Surrogate-model predictions

monoclinic InGaZnO$_4$ (P2/m, no. 10), complex of a Ga monovacancy and Si replacing In, an ordered alloy / ML-HSE06 (remark: shallow levels aren't counted) / (+3/+2) level relative to the valence band maximum 0.06 eV
corundum Al$_2$O$_3$, W diffusing interstitially, q=+1 / ML-r2SCAN / migration barrier 2.82 eV
baddeleyite-type HfO$_2$, complex of Ti replacing Hf and Li replacing Hf / estimated HSE06 (remark: shallow levels aren't counted) / (-3/-4) level relative to the valence band maximum 4.62 eV
4H-SiC (P63mc), F on C's site next to interstitial Ni / ML-estimated HSE06 / binding energy (F$_{\mathrm{C}}$[0] + Ni$_{\mathrm{i}}$[-1] -> (F$_{\mathrm{C}}$–Ni$_{\mathrm{i}}$)[-1], > 0 is attractive) 2.26 eV
m-ZrO$_2$, complex of In replacing Zr and Cl replacing O / ML-estimated HSE06 (remark: shallow levels aren't counted) / acceptor ionization energy (0/-1) 4.94 eV
wurtzite AlN (P63mc), As on N's site next to Mg on Al's site / ML-predicted HSE06 / binding energy (E$_F$ at the VBM, > 0 is attractive) 2.75 eV
Si, complex of the Si self-interstitial and substitutional vanadium / ML-predicted HSE06 / binding energy (vanadium$_{\mathrm{Si}}$[0] + Si$_{\mathrm{i}}$[+2] -> (vanadium$_{\mathrm{Si}}$–Si$_{\mathrm{i}}$)[+2], > 0 is attractive) 1.49 eV
monoclinic HfZrO$_4$ (Pc, no. 7), complex of Ca replacing Zr and C replacing O, an ordered alloy / ML-predicted HSE06 (remark: shallow levels aren't counted) / acceptor ionization energy (0/-1) 3.51 eV
GaN, complex of an interstitial Cu atom and Zn replacing Ga / ML-predicted HSE06 / binding energy (Zn$_{\mathrm{Ga}}$[-1] + Cu$_{\mathrm{i}}$[+1] -> (Zn$_{\mathrm{Ga}}$–Cu$_{\mathrm{i}}$)[0], > 0 is attractive) 0.93 eV
Ge, complex of an interstitial Ni atom and substitutional Zn / ML-HSE06 (remark: shallow levels aren't counted) / (0/-1) level's depth below the conduction band minimum 0.71 eV
rutile TiO$_2$ (P4$_2$/mnm, no. 136), complex of an interstitial H atom and Si replacing O / surrogate HSE06 / binding energy (Si$_{\mathrm{O}}$[+2] + H$_{\mathrm{i}}$[+1] -> (Si$_{\mathrm{O}}$–H$_{\mathrm{i}}$)[+3], > 0 is attractive) 0.5 eV
beta-Si3N4 (P63/m), Al on Si's site next to Ga on N's site / ML-predicted HSE06 (remark: shallow levels aren't counted) / (+3/+2) level relative to the valence band maximum 0.84 eV
β-Ga$_2$O$_3$ (C2/m, no. 12), complex of Ti replacing Ga and Ti replacing Ga / surrogate HSE06 / binding energy (neutral pair from neutral constituents, > 0 is attractive) 0 eV
alpha-quartz SiO$_2$, complex of Ge replacing Si and Ca replacing Si / estimated HSE06 / binding energy (neutral pair from neutral constituents, > 0 is attractive) 0.44 eV
GaAs, vacancy-mediated O diffusion on the As sublattice, q=-2 / ML-estimated r2SCAN / migration barrier 2.75 eV
garnet Y$_3$Al$_5$O$_{12}$, W diffusing interstitially, q=+3 / ML-r2SCAN / migration barrier 1.5 eV
bixbyite In$_2$O$_3$, complex of Sn replacing In and Li replacing In / ML-HSE06 / binding energy (Li$_{\mathrm{In}}$[-1] + Sn$_{\mathrm{In}}$[+1] -> (Li$_{\mathrm{In}}$–Sn$_{\mathrm{In}}$)[0], > 0 is attractive) 0.57 eV